Predictions of a model fitted to DFT for materials that may not exist (not simulated directly):

With ML-r2SCAN+rVV10 with HSE06 band edges, we obtain for the interface between Nb(110) and CaWO4(112) an n-type Schottky barrier of 1.1 eV.

With ML-HSE06 + spin-orbit coupling, we obtain for the junction between In0.0625Ga0.9375Sb and InP, coherently strained to (001)-oriented AlP0.25Sb0.75 (remark: this method failed a lab check) a VBM of In0.0625Ga0.9375Sb relative to InP of 1.1 eV.